# A fitted model's guesses for materials that may not exist (not simulated directly)

## amorphous La77Sb23 oxide
ML-r²SCAN with HSE06's shift results
remark: a learned potential made the glass; this method failed a lab check
predicted Tauc bandgap Eg: 4.32 eV

## a-P34.6O23.6N41.9
ML-r²SCAN with HSE06's shift results
remark: a learned potential made the glass; this method failed a lab check
predicted Tauc bandgap Eg: 5.18 eV

## a-Si34.2Y3O42.7N20.1
ML-r²SCAN with HSE06's shift results
remark: a learned potential made the glass; this method failed a lab check
predicted Tauc bandgap Eg: 5.18 eV

## amorphous Hf56Si25Ti12C7 oxide
ML-r²SCAN with HSE06's shift results
remark: a learned potential made the glass; this method failed a lab check
predicted Tauc bandgap Eg: 4.41 eV

## amorphous Hf54Sn26Ni20 oxynitride with 50% N
ML-r²SCAN with HSE06's shift results
remark: a learned potential made the glass; this method failed a lab check
predicted Tauc bandgap Eg: 2.78 eV

## amorphous Al64Mg18Si15B3 oxide
ML-r²SCAN with HSE06's shift results
remark: a learned potential made the glass; this method failed a lab check
predicted Tauc bandgap Eg: 5.57 eV

## a-As-Se-Ge (19 at.% Se and 16 at.% Ge, balance As)
ML-r²SCAN with HSE06's shift results
remark: a learned potential made the glass; this method failed a lab check
predicted Tauc bandgap Eg: 0.89 eV

## a-S-Te-As-Ge (31 at.% Te, 17 at.% As and 15 at.% Ge, balance S)
ML-r²SCAN with HSE06's shift results
remark: a learned potential made the glass; this method failed a lab check
predicted Tauc bandgap Eg: 1.11 eV

## amorphous Cu87In13 oxide
ML-r²SCAN with HSE06's shift results
remark: a learned potential made the glass; this method failed a lab check
predicted Tauc bandgap Eg: 2.92 eV

## a-P-Ge-Te (31 at.% Ge and 10 at.% Te, balance P)
ML-r²SCAN with HSE06's shift results
remark: a learned potential made the glass; this method failed a lab check
predicted Tauc bandgap Eg: 0.66 eV

## amorphous Ti/Ge-doped SiO2 (16 cation % Ti and 5 cation % Ge)
ML-r²SCAN with HSE06's shift results
remark: a learned potential made the glass; this method failed a lab check
predicted Tauc bandgap Eg: 5.06 eV

## a-Al18.2Hf11.7Si10.5O35.8N23.9
ML-r²SCAN with HSE06's shift results
remark: a learned potential made the glass; this method failed a lab check
predicted Tauc bandgap Eg: 4.22 eV

## a-Si-Pb-Sb-Te (22 at.% Pb, 15 at.% Sb and 15 at.% Te, balance Si)
ML-r²SCAN with HSE06's shift results
remark: a learned potential made the glass; this method failed a lab check
predicted Tauc bandgap Eg: 0.58 eV

## a-Fe-Te-Si-Sb (33 at.% Te, 18 at.% Si and 12 at.% Sb, balance Fe)
ML-r²SCAN with HSE06's shift results
remark: a learned potential made the glass; this method failed a lab check
predicted Tauc bandgap Eg: 1.45 eV

## a-Sb-As (33 at.% As, balance Sb)
ML-r²SCAN with HSE06's shift results
remark: a learned potential made the glass; this method failed a lab check
predicted Tauc bandgap Eg: 0.31 eV

## a-Sb-S-La-Te (25 at.% S, 20 at.% La and 17 at.% Te, balance Sb)
ML-r²SCAN with HSE06's shift results
remark: a learned potential made the glass; this method failed a lab check
predicted Tauc bandgap Eg: 1.04 eV

## amorphous Si93Ir7 oxynitride with 37% N
ML-r²SCAN with HSE06's shift results
remark: a learned potential made the glass; this method failed a lab check
predicted Tauc bandgap Eg: 4.49 eV

## Ta-Ag-P metallic glass (23 at.% Ag and 10 at.% P, balance Ta)
ML-r²SCAN with HSE06's shift results
remark: a learned potential made the glass; this method failed a lab check
predicted Tauc bandgap Eg: 2.60 eV

## amorphous tantalum titanium zinc oxide (Ta0.41Ti0.4Zn0.19O2.015)
ML-r²SCAN with HSE06's shift results
remark: a learned potential made the glass; this method failed a lab check
predicted Tauc bandgap Eg: 4.26 eV

## a-Ge24.9Zr7.2B5.7O41.7N20.6
ML-r²SCAN with HSE06's shift results
remark: a learned potential made the glass; this method failed a lab check
predicted Tauc bandgap Eg: 3.71 eV

## a-As-Te-Ge (36 at.% Te and 14 at.% Ge, balance As)
ML-r²SCAN with HSE06's shift results
remark: a learned potential made the glass; this method failed a lab check
predicted Tauc bandgap Eg: 0.70 eV

## a-Hf30.7Si3.6Zr1.4O50.2N14.1
ML-r²SCAN with HSE06's shift results
remark: a learned potential made the glass; this method failed a lab check
predicted Tauc bandgap Eg: 3.97 eV

## a-Hf25.8Ge14.5O17.3N42.3
ML-r²SCAN with HSE06's shift results
remark: a learned potential made the glass; this method failed a lab check
predicted Tauc bandgap Eg: 3.06 eV

## a-Ge-Ga-Se (37 at.% Ga and 22 at.% Se, balance Ge)
ML-r²SCAN with HSE06's shift results
remark: a learned potential made the glass; this method failed a lab check
predicted Tauc bandgap Eg: 0.76 eV

## a-Te-S-Ge (32 at.% S and 26 at.% Ge, balance Te)
ML-r²SCAN with HSE06's shift results
remark: a learned potential made the glass; this method failed a lab check
predicted Tauc bandgap Eg: 0.89 eV

## amorphous silicon aluminum boron oxide (Si0.6Al0.21B0.19O1.8)
ML-r²SCAN with HSE06's shift results
remark: a learned potential made the glass; this method failed a lab check
predicted Tauc bandgap Eg: 7.18 eV

## amorphous lead tellurium bismuth oxide (Pb0.35Te0.33Bi0.32O1.49)
ML-r²SCAN with HSE06's shift results
remark: a learned potential made the glass; this method failed a lab check
predicted Tauc bandgap Eg: 3.23 eV

## amorphous Ti50Zr37Ge13 oxide
ML-r²SCAN with HSE06's shift results
remark: a learned potential made the glass; this method failed a lab check
predicted Tauc bandgap Eg: 4.24 eV

## amorphous gallium zinc tungsten oxide (Ga0.64Zn0.19W0.17O1.66)
ML-r²SCAN with HSE06's shift results
remark: a learned potential made the glass; this method failed a lab check
predicted Tauc bandgap Eg: 4.04 eV

## amorphous silicon boron magnesium oxide (Si0.64B0.19Mg0.17O1.735)
ML-r²SCAN with HSE06's shift results
remark: a learned potential made the glass; this method failed a lab check
predicted Tauc bandgap Eg: 6.97 eV

## amorphous silicon aluminum lanthanum boron oxide (Si0.36Al0.32La0.18B0.14O1.68)
ML-r²SCAN with HSE06's shift results
remark: a learned potential made the glass; this method failed a lab check
predicted Tauc bandgap Eg: 6.57 eV

## a-Al25.7Si14.4O44.9N15
ML-r²SCAN with HSE06's shift results
remark: a learned potential made the glass; this method failed a lab check
predicted Tauc bandgap Eg: 5.30 eV